Learned estimates of DFT results for possibly hypothetical materials.

We ran ML-r2SCAN+rVV10 on ScAl$_{3}$(100) on Cu$_{2}$ZnSnS$_{4}$(100) (remark: this method failed a lab check) and found that its interface separation energy is 1.80 J m⁻².
We ran ML-r2SCAN on a pair of Be_Si and Si_Be antisite defects in BeSi$_{2}$NiP$_{4}$ (F$\bar{4}$3m) (charge: 0) and found that its antisite pair formation energy (nearby sites) is 0.31 eV.
When Na$_{4}$PoO$_{5}$ (R3) is calculated with ML-r2SCAN, the effective mass of electrons is 0.59 m_e.
We ran ML-HSE06 + spin-orbit coupling on a GaAs/GaAs$_{1-x}$Sb$_{x}$ (x = 0.5) heterostructure grown on InP(001) (remark: this method failed a lab check) and found that its valence-band edge of GaAs above that of GaAs$_{0.5}$Sb$_{0.5}$ is -0.21 eV.